Output of a DFT surrogate for possibly hypothetical materials.

1. orthorhombic Bi2SiO5 (100) covered by hexagonal NbN (10-11): ML-r2SCAN+rVV10 with HSE06 band edges (remark: this method failed a lab check) electron barrier 1.08 eV